# A fitted model's guesses for known or invented materials (not simulated directly)

ML-DFT (r2SCAN) run on Tb3Rh2Cd3 (P-62m, hexagonal) finished: formation energy = -0.6 eV/atom
ML-DFT (r2SCAN) run on BaHgSnTe4 (Fdd2, orthorhombic) finished: electronic permittivity by r2SCAN = 9
ML-hybrid DFT (HSE06) run on Hf3O3N2 (Cm, monoclinic), substitutional Sc on the Hf site (remark: further charges may be stable) finished: transition level above valence band (0/-1) = 0.3 eV
ML-HSE06 on a learned potential's paths run on Ca2FeAsO6 (P2_1/c, monoclinic), O vacancy migration, ion charge: -2, path: the easiest finished: migration barrier = 1.0 eV
ML-r²SCAN+U+rVV10 run on LaLu7Nb8Mo8O56 (201) surface (Cmce, orthorhombic) finished: ionization energy = 7.3 eV
ML-DFT (r2SCAN) run on Hf7UBiC6 (Pm, monoclinic) finished: phonon-limited resistivity at 300 K = 42 μΩ cm
ML-DFT (r2SCAN) run on TlAgZn2As2S6 (110) surface (I222, orthorhombic) finished: ionization energy = 5.7 eV
ML-DFT (r2SCAN) run on ordered Ca3Hf0.5Ti0.5O5 (P6_3/mmc, hexagonal) finished: mean electron effective mass = 2.1 m_e
ML-DFT (r2SCAN) run on CuZn2GaS4 (I-42m) finished: mean lattice thermal conductivity with one isotope of each element at 300 K by the Boltzmann equation in r2SCAN = 16 W/(m K)
ML-r²SCAN with HSE06 band edges run on BaCO3 (Pmmn, orthorhombic), H interstitial defect, growth conditions giving the lowest defect formation energy (remark: further charges may be stable) finished: formation energy with Fermi level in mid gap = 1.9 eV
ML-DFT (r2SCAN) run on Mg2Au3Al5 (Cmc2_1, orthorhombic) finished: phonon-limited resistivity at 300 K = 18 μΩ cm
ML-DFT (r2SCAN) run on Y2Pd2Ge (20-21) surface (P-3m1, trigonal) finished: work function = 3.4 eV
ML-r²SCAN with HSE06 band edges run on Ca2SiO4 (Imma), Dy on Ca's site, in the growth that favours it most (remark: further charges may be stable) finished: formation energy with Fermi level in mid gap = -0.7 eV
ML-HSE06+SOC run on interface of In0.1875Ga0.8125As with Al0.875Ga0.125As, strained to InP (001) (remark: this method failed a lab check) finished: hole barrier from the first layer into the second = 0.4 eV
an ML model of a dielectric-dependent hybrid+SOC run on NaNbO3/BaTi0.25Ge0.75O3 on BiScO3(001) (remark: this method failed a lab check) finished: hole barrier from the first layer into the second = 0.0 eV
ML-r²SCAN+rVV10 with HSE06 band edges run on HfGeO4(001) (scheelite type) covered by Cr(110) finished: electron barrier = 1.9 eV